Machine-learning estimates, not calculations

baddeleyite-type HfO2, Cr-Si pair (Cr_{i}–Si_{Hf}) | surrogate HSE | binding energy (positive if they attract) (Si_Hf(0) + Cr_i(+3) → Si_Hf–Cr_i(+3)) 1.53 eV
4H-SiC, Fe-O pair (Fe_{i}–O_{C}) | ML-predicted HSE | binding energy (positive if they attract) (O_C(+2) + Fe_i(+1) → O_C–Fe_i(+3)) -1.1 eV
wurtzite GaN [P63mc], In on Ga's site next to Re on Ga's site | estimated HSE | binding energy (positive if they attract) (between neutral defects) 0.09 eV